{"formula": "monoclinic Fe3Zn3B", "sg": "Pm", "xc": "ML-DFT (r2SCAN)", "maximum integrated spin magnetization within an atomic sphere [Bohr magnetons]": 2.61}
{"formula": "tetragonal LaY3Zn8Ga2As6", "sg": "I4/mmm", "xc": "ML-DFT (r2SCAN)", "R(550 nm) [%]": 47.3}
{"formula": "Ga5MoSi4", "sg": "P4/m", "xc": "ML-DFT (r2SCAN)", "single-crystal elastic constant C12 [GPa]": 67}
{"formula": "YbCo2Si2", "sg": "I4/mmm", "xc": "ML-DFT (r2SCAN)", "estimated fundamental gap including spin–orbit effects [eV]": 0.00}
{"formula": "CaPb3Cl8", "sg": "P42mc", "xc": "ML-r2SCAN + SOC", "SOC-induced valence-band spin splitting [meV]": 3.36}
{"formula": "monoclinic AgHfVO5", "sg": "C2/c", "xc": "ML-r2SCAN shifted to the HSE06 gap", "lowest photon energy with direct absorption coefficient α_dir ≥ 10 μm⁻¹ [eV]": 4.17}
{"formula": "TlIn(BO3)2", "sg": "R-3", "xc": "ML-DFT (r2SCAN)", "m* of holes parallel to the (001) plane [m0]": 1.56}
{"formula": "monoclinic Sc2Pd2Zn15", "sg": "Cm", "xc": "ML-DFT (r2SCAN)", "product of resistivity and electron mean free path along the most favourable axis [×10⁻¹⁶ Ω m²]": 13.7}
{"formula": "monoclinic ZrBi5Pd3Rh2", "sg": "Pm", "xc": "ML-r2SCAN+rVV10", "volume-normalised absorption cross-section of a small spherical particle in water over 700–1350 nm [μm²/μm³]": 4.48}
{"formula": "monoclinic Nb2Ag7Pt3Rh4", "sg": "C2/m", "xc": "ML-DFT (r2SCAN)", "ε_2 at 1.25 eV excluding the intraband (Drude) term": 43.4}
{"formula": "tetragonal BaMg2AgSi", "sg": "I4mm", "xc": "ML-DFT (r2SCAN)", "cohesive energy [eV/atom]": 2.89}
{"formula": "tetragonal Ti2Mn2Fe3Pd3Rh10", "sg": "P4/mmm", "xc": "ML-DFT (r2SCAN)", "transport spin polarisation [%]": 27}
{"formula": "orthorhombic Fe2Ge3Bi3As2Au12", "sg": "Pmmn", "xc": "ML-r2SCAN+rVV10", "ε_2 at 1.25 eV excluding the intraband (Drude) term": 42.0}
{"formula": "triclinic Zr24H28Cl4Te4", "sg": "P-1", "xc": "ML-r2SCAN+rVV10", "V/N [Å^3/atom]": 13.2}
{"formula": "BeS(110)/CaCrO4(101) interface", "xc": "ML-r2SCAN+rVV10", "interface dipole potential step ΔV [eV]": 2.01}
{"formula": "gamma-Ir2Zn11", "case": "neutral Zn vacancy defect (Vac_{Zn}), Zn-rich limit", "xc": "ML-DFT (r2SCAN)", "E_f (unrelaxed) [eV]": 1.37}